Estimates for ideal, clean interfaces

1. Im-3m W(100) on P2/c ScNbO4(010): estimated r2SCAN+rVV10 (remark: this method failed a lab check: work of separation) work of separation 2.3 J m-2